La4Ni2PuTe8 (I-4); ML-HSE06; predicted energy gap: 0.6 eV
trigonal KAgSiF6 (P321); ML-HSE06; predicted energy gap: 5.4 eV